ML estimates for possibly hypothetical materials (not simulated directly)

- Mg-Cu-Ga compound Mg₆CuGa₂ (P6̄2m): ML-DFT (r2SCAN) predicted band gap 0.00 eV
- ScAlCO (P6₃mc), nitrogen-for-carbon substitution (N_C): ML-r2SCAN with HSE06 band edges (remark: further charges may be stable) transition level above valence band (+1/0) 2.13 eV
- V-Ga compound V₂Ga (I4/mmm): ML-DFT (r2SCAN) shear modulus 81 GPa
- AlGaN₂(0001) covered by Hf₅Ga₃: ML-DFT (r2SCAN) interface energy 0.02 J/m²
- amorphous As94Al6 oxynitride with 19% N: ML-DFT (r2SCAN) (remark: a learned potential made the glass) formation energy -1.58 eV/atom
- NaNb0.75Sb0.25O3/KTa0.25Nb0.75O3 on SrTiO3(001): an ML model of a dielectric-dependent hybrid+SOC (remark: this method failed a lab check) electron barrier from the first layer into the second -0.43 eV
- barium lithium silver oxide Ba₉Li₂Ag₄O₁₂ (P4̄m2): ML-DFT (r2SCAN) predicted band gap 1.99 eV
- holmium niobium carbide HoNb₃C₄ (R3̄m): ML-DFT (PBEsol) bulk modulus 266 GPa
- scandium magnesium zirconium oxide Sc₂MgZrO (P4/mmm): ML-hybrid DFT (HSE06) predicted band gap 0.00 eV
- cadmium zinc sulfide Cd₇ZnS₈ (F4̄3m), (110) facet, from the bulk band edges: ML-hybrid DFT (HSE06) ionization potential 6.70 eV
- copper ruthenium antimonide CuRu₄Sb₁₂ (Im3̄), neutral ruthenium monovacancy (V_Ru), μ_Ru at the Ru-rich limit: ML-DFT (r2SCAN) formation energy 1.59 eV
- Ga₂AsSb(110) covered by YTe: ML-DFT (r2SCAN) interface energy -0.13 J/m²
- Sc3AuIn3Sn2 (P-62m): ML-DFT (r2SCAN) bulk modulus 75 GPa
- strontium beryllium antimonide Sr₂BeSb₂ (C2/m): ML-hybrid DFT (HSE06) electronic permittivity 9.3
- Ge₇In₈(110) (Pm3̄m): an ML model of the study of adsorption in HSE06+D4 (starting from r2SCAN's structures) adsorption energy of N by HSE06+D4 0.57 eV
- GaSbP9 (C2/c): ML-DFT (r2SCAN) formation energy -0.02 eV per atom